Estimates for ideal, clean interfaces

Task: estimate the surrogate r2SCAN+rVV10 result for cubic GaAs(111)B covered by hexagonal Hf₅Si₃(0001) (remark: this method failed a lab check: work of separation).
Answer: work of interfacial separation 3 J m⁻²